Within ML-r2SCAN, monoclinic Mg$_{6}$Zr$_{2}$Ge$_{3}$O$_{16}$ [No. 12] is found to have an electron polaron binding of 159 meV.
Within ML-r2SCAN, tetragonal MnSn$_{2}$ [No. 139] is found to have a lowest plasmon of 14.5 eV.
tetragonal SrCuZnGe$_{2}$ [No. 119] was studied in ML-r2SCAN, where its colour CIELAB (L*) equals 72.8.
Within ML-r2SCAN, rhombohedral Ac$_{3}$Fe [No. 155] is found to have a net moment of 0.001 μB per atom.
TiTeS [P-3m1] was studied in ML-r²SCAN+rVV10, where its net moment equals 0.000 μB per atom.
tetragonal Si$_{3}$As$_{4}$ [No. 121] was studied in ML-r2SCAN, where its distance to the next conduction band equals 0.13 eV.
Within ML-r²SCAN+rVV10, tetragonal Ba$_{2}$Sr$_{3}$MgAl$_{2}$Ge$_{2}$As$_{8}$ [No. 81] is found to have a density of 4.72 g/cm³.
Within ML-r2SCAN, orthorhombic SmHf$_{3}$ [No. 63] (remark: 4f moments left out) is found to have a net moment of 0.001 μB per atom.
monoclinic La$_{2}$NiF$_{8}$ [No. 12] was studied in ML-r²SCAN+U shifted to the HSE06 gap, where its birefringence at 589 nm equals 0.035.
Within ML-r²SCAN+U shifted to the HSE06 gap, FeNiAgSbF9 [Pmn21] is found to have a refractive index at 589 nm (along c) of 1.71.
Within ML-r2SCAN, tetragonal Mg$_{2}$TaVCu$_{3}$Ni [No. 122] is found to have an interband ε2 (0.5 eV) of 56.
Within ML-r2SCAN, monoclinic K$_{2}$LiMo$_{3}$O$_{12}$ [No. 12] is found to have a volume of 16.1 Å³ per atom.
Hf4Co7Si4 [I-4] was studied in ML-r2SCAN, where its size of the spin polarisation at Fermi level equals 26.2 %.
Within ML-r2SCAN, orthorhombic YGa$_{2}$Mo$_{2}$ [No. 63] is found to have a resistivity times mean free path along worst axis of 41.8 ×10⁻¹⁶ Ω m².
triclinic C$_{12}$H$_{12}$I$_{2}$Cl$_{2}$BeN$_{2}$ [No. 2] was studied in ML-r²SCAN+rVV10 shifted to the HSE06 gap, where its onset of direct absorption at 1 per μm equals 3.46 eV.
Ag5Se4S [I4/m] was studied in ML-r2SCAN, where its elastic constant (C13) equals 54 GPa.